All values below are estimates from a machine-learned model of what the named method would give, not calculations or measurements. Some random noise has been added.

Note on the vacancy-dopant cluster Zn2PV in Ge (Fd-3m): overall cluster binding energy (all species neutral, positive when more stable than the fully separated parts) with ML-predicted HSE06 is 3.2 eV.
For a system consisting of a single Zr interstitial as a nearest neighbour of the Ag interstitial in Ge (Fd-3m) (remark: all defects neutral), the ML-predicted HSE06 defect-pair binding energy is 1.01 eV.
Here the interstitial detachment energy (cost of moving the added interstitial far from the cluster, all species neutral) for the P3V complex in Si (Fd-3m) with an extra W atom between lattice sites attached is given by ML-predicted HSE06 as 2.3 eV.
The neutral-pair binding energy (positive when the pair is more stable than its separate neutral parts) that ML-predicted HSE06 assigns to substitutional Ca on the Si site in the first coordination shell of substitutional Sc in silicon is 2.6 eV.
This section concerns a complex of an interstitial Mn atom and Ag occupying one Si site at nearest-neighbour separation in silicon, whose neutral-pair binding energy in ML-predicted HSE06 is 1.8 eV.
